Estimates for ideal, clean interfaces

* monoclinic As$_{2}$Te$_{3}$(001) covered by hexagonal WN(10$\bar{1}$0): ML-estimated r2SCAN+rVV10 (remark: this method failed a lab check: work of separation) ideal work of separation 0.5 J m⁻²
* rhombohedral Sr$_{2}$NBr(10$\bar{1}$4) covered by tetragonal TiAlN$_{2}$(001) [rock salt (100)]: ML-estimated r2SCAN+rVV10 (remark: this method failed a lab check: work of separation) ideal work of separation 1.19 J m⁻²
* rhombohedral LaCuO$_{3}$(01$\bar{1}$2) covered by cubic ZrIr$_{3}$(100): ML-estimated r2SCAN+rVV10 ideal work of separation 6.1 J m⁻²
* orthorhombic LaGaO$_{3}$(001) covered by C49 ZrSi$_{2}$(001): ML-estimated r2SCAN+rVV10 (remark: this method failed a lab check: work of separation) ideal work of separation 1.45 J m⁻²
* Fm-3m La(100) on P6/mmm BaAg5(11-21): ML-estimated r2SCAN+rVV10 ideal work of separation 1.84 J m⁻²
* β′-TaRu(110) covered by trigonal Sc$_{2}$C(01$\bar{1}$1): ML-estimated r2SCAN+rVV10 ideal work of separation 3.5 J m⁻²
* P42/mnm IrO2(100) on Im-3m Mo(111): ML-estimated r2SCAN+rVV10 ideal work of separation 4.15 J m⁻²
* fcc Cu(110) covered by hexagonal WN(0001): ML-estimated r2SCAN+rVV10 ideal work of separation 4.46 J m⁻²
* orthorhombic TiGe$_{2}$(010) covered by hexagonal Sr(0001): ML-estimated r2SCAN+rVV10 ideal work of separation 1.68 J m⁻²
* tetragonal Ag$_{2}$BaGeS$_{4}$(001) covered by rock-salt GdSb(100): ML-estimated r2SCAN+rVV10 (remark: this method failed a lab check: work of separation) ideal work of separation 0.93 J m⁻²
* rhombohedral KErTe$_{2}$(10$\bar{1}$4) covered by B2 TiTc(110): ML-estimated r2SCAN+rVV10 (remark: this method failed a lab check: work of separation) ideal work of separation 1.64 J m⁻²
* Pm-3m FeRh(100) on I4/mmm Bi2O2Te(103): ML-estimated r2SCAN+rVV10 (remark: this method failed a lab check: work of separation) ideal work of separation 2.18 J m⁻²
* L12 VIr$_{3}$(111) covered by tetragonal Pt$_{3}$Ge(101): ML-estimated r2SCAN+rVV10 ideal work of separation 4.37 J m⁻²
* anti-ThCr2Si2-type La$_{2}$BiO$_{2}$(101) covered by hexagonal WC(10$\bar{1}$0): ML-estimated r2SCAN+rVV10 ideal work of separation 1.58 J m⁻²
* cubic Si(110) covered by rhombohedral GeSb$_{2}$Te$_{4}$(0001): ML-estimated r2SCAN+rVV10 ideal work of separation 0.74 J m⁻²
* Heusler Co$_{2}$MnGe(111) covered by hexagonal WC(10$\bar{1}$0): ML-estimated r2SCAN+rVV10 ideal work of separation 4.82 J m⁻²
* cubic LaMg$_{2}$(100) covered by β-Mo$_{2}$N(001): ML-estimated r2SCAN+rVV10 ideal work of separation 2.76 J m⁻²
* cubic Mo$_{3}$Ge(100) covered by hexagonal YB$_{2}$(10$\bar{1}$1): ML-estimated r2SCAN+rVV10 ideal work of separation 3.69 J m⁻²
* R-3m PtCoO2(0001) on I-4 Ti3Ge(101): ML-estimated r2SCAN+rVV10 ideal work of separation 6.62 J m⁻²
* scheelite-type SrZnF$_{4}$(001) covered by monoclinic HfSe$_{3}$(001): ML-estimated r2SCAN+rVV10 ideal work of separation 0.26 J m⁻²
* bcc W(110) covered by hexagonal MoC(10$\bar{1}$0): ML-estimated r2SCAN+rVV10 ideal work of separation 6.15 J m⁻²
* rock-salt PaN(111) covered by tetragonal Zr$_{2}$Ni(110): ML-estimated r2SCAN+rVV10 ideal work of separation 3.27 J m⁻²
* Fm-3m Pd(111) on I41md NbP(001): ML-estimated r2SCAN+rVV10 ideal work of separation 4.98 J m⁻²
* tetragonal Ba$_{2}$Nb$_{5}$O$_{9}$(001) covered by orthorhombic Co$_{2}$Si(001): ML-estimated r2SCAN+rVV10 ideal work of separation 1.76 J m⁻²
* P4/mmm BaNb4O6(001) on Pnma NdScO3(101): ML-estimated r2SCAN+rVV10 (remark: this method failed a lab check: work of separation) ideal work of separation 2.07 J m⁻²
* trigonal CaMg$_{2}$Bi$_{2}$(0001) covered by oP$_{10}$-CrB$_{4}$(001): ML-estimated r2SCAN+rVV10 (remark: this method failed a lab check: work of separation) ideal work of separation 1.6 J m⁻²
* Pmmn Cu3Ge(100) on P63/mcm Nb5N6(10-12): ML-estimated r2SCAN+rVV10 ideal work of separation 1.86 J m⁻²
* orthorhombic TlI(010) covered by hexagonal C(0001): ML-estimated r2SCAN+rVV10 (remark: this method failed a lab check: work of separation) ideal work of separation 0.29 J m⁻²
* R-3m B6P(0001) on R-3c LaAlO3(0001): ML-estimated r2SCAN+rVV10 ideal work of separation 2.26 J m⁻²
* tetragonal LaOF(100) covered by cubic CsF(100): ML-estimated r2SCAN+rVV10 ideal work of separation 0.5 J m⁻²
* cubic KZnF$_{3}$(110) covered by hexagonal Zr$_{5}$Al$_{3}$C(10$\bar{1}$0): ML-estimated r2SCAN+rVV10 (remark: this method failed a lab check: work of separation) ideal work of separation 1.66 J m⁻²
* tetragonal SnO(001) covered by tetragonal CrO$_{2}$(100): ML-estimated r2SCAN+rVV10 (remark: this method failed a lab check: work of separation) ideal work of separation 0.48 J m⁻²